Predictions of a model fitted to DFT for materials that may not exist (not first-principles results)

Calculations on the (110) surface of GeRe2S6 (P42/mnm) with ML-r²SCAN yield an ionization energy of 5.50 eV.
Calculations on Y₂SrBaS₅(10-10) surface (P31m) with ML-r²SCAN yield an ionization energy of 5.23 eV.
With ML-r²SCAN, we obtain for AlGaBN₃(11-20) surface (R3m) an ionization energy of 5.63 eV.
Calculations on Li₃LuB₂O₆(100) surface (P2₁/c) with ML-r²SCAN yield an ionization energy of 5.84 eV.